# Properties predicted by machine learning for materials that may not exist (not calculations)

Formula & Space group & Case & Theory & Remark & Result \\
\hline
GaC/HfSiO$_4$ & - & - & ML-r2SCAN & a learned potential made the glass & unrelaxed work of separation 0.92 J/m² \\
a-Te$_{39}$Se$_{36}$Sb$_{17}$Ge$_8$ & - & - & ML-r²SCAN+D3 & a learned potential made the glass & formation energy -0.05 eV/atom \\
Tl$_3$In$_3$CoTe$_4$S$_3$ & Pm, No. 6 & - & ML-r²SCAN+rVV10 & - & predicted band gap 0.44 eV \\
tetragonal PtS(112)/cubic MgSe$_2$(100) junction & - & - & ML-r²SCAN+rVV10 with HSE06 band edges & - & valence offset (film less substrate) 0.48 eV \\
InNi$_2$Rh$_4$Pb & R3, No. 146 & - & ML-r2SCAN & - & phonon-limited resistivity at 300 K 34.2 μΩ cm \\
Mn3Zn3Sb12TeS23 & P21/c & (001) surface & an ML model of the study of adsorption in HSE06 (starting from r²SCAN+rVV10's structures) & - & adsorption energy of CO by HSE06 -0.20 eV \\
Al6Si2GeSe3 & I-42d & - & ML-r²SCAN+rVV10 & - & shear modulus 34.1 GPa \\
Ge (germanium) & Cmce, No. 64 & manganese dissolved at low concentration & ML-r²SCAN+rVV10 & - & heat of solution from its element 0.90 eV \\
Ag$_7$AuGa$_8$O$_{16}$ & P$\bar{6}$m2, No. 187 & carriers: electrons & ML-HSE06 with spin-orbit coupling where it matters, over all directions & - & mean electron effective mass 0.41 m_e \\
orthorhombic TlF$_3$(101)/rhombohedral RbLuS$_2$(0001) junction, lattice match 2 & - & - & ML-r²SCAN+rVV10 with HSE06 band edges & - & valence offset (film less substrate) -3.66 eV \\
Co3ZrO5 & Pc & - & ML-r2SCAN & - & formation energy -1.97 eV/atom \\
W$_3$Hf/Al$_2$O$_3$ & - & - & ML-r2SCAN & a learned potential made the glass & unrelaxed work of separation 3.10 J/m² \\
Rh (rhodium) & Fm$\bar{3}$m, No. 225 & cobalt dissolved at low concentration & ML-r2SCAN & - & heat of solution from its element 0.16 eV \\
ZnFeAs$_2$O$_7$ & P$\bar{1}$, No. 2 & - & ML-r²SCAN+U & without LO-TO splitting & highest zone-center phonon frequency 903 cm-1 \\
As$_2$Se$_3$ (arsenic triselenide) & P2$_1$/c, No. 14 & F incorporated on the Se sublattice (FSe) & ML-HSE06 & further charges may be stable & transition level above valence band (+1/0) 1.03 eV \\
Al(111)/Li$_2$O(111) (antifluorite structure) & - & - & ML-r²SCAN+rVV10 & this method failed a lab check & work of separation 0.43 J/m² \\
K$_2$MnO$_3$ & C2/m, No. 12 & temp. 300 K & ML-r²SCAN+U & - & isotopically pure lattice thermal conductivity 3.7 W/(m K) \\
Bi$_{12}$SnO$_{20}$ & I23, No. 197 & Mg incorporated on the Sn sublattice (MgSn) & an ML model of the study of a defect (r²SCAN, against HSE06's band edges) & further charges may be stable & defect's formation energy in mid-gap, under the growth that favours it 0.12 eV \\
La4Ni3O10 & Cmce & La and Ni on each other's sites, charge: 0 & ML-r²SCAN+U & - & energy to exchange two nearby atoms 4.82 eV \\
bcc tantalum & - & lanthanum dissolved at low concentration & ML-r2SCAN & - & heat of solution from its element 2.89 eV \\
Ca$_3$Mn$_2$O$_8$ & R$\bar{3}$m, No. 166 & - & ML-r2SCAN & - & shear modulus 40.7 GPa \\
Ir & Fm-3m & dilute Sn solute & ML-r2SCAN & - & heat of solution from its element 0.57 eV \\
Nd2Se3 & Pnma & (121) surface & ML-r²SCAN+rVV10 & - & surface energy 0.79 J/m2 \\
Hf$_2$Te$_3$ & C2/m, No. 12 & neutral vacant Hf site (VHf), Hf-rich & ML-r²SCAN+rVV10 & - & formation energy 0.80 eV \\